Machine-learning estimates, not calculations

Calculations on the Bi_C-Ti_Si complex in 4H-SiC with surrogate HSE06 yield a binding energy associated with Bi_C(0) + Ti_Si(0) → Bi_C–Ti_Si(0) of 1.1 eV. Calculations on the 1NN complex of O occupying one C site with one C atom in an interstitial position in diamond with ML-estimated HSE06 yield a binding energy (positive if they attract) (between neutral defects) of 5.34 eV.